Estimated by a model fitted to DFT

hexagonal BN(0001)/SiO2(101) (I-42d) by estimated r2SCAN+rVV10 -> work of separation W_sep 0.19 J m⁻²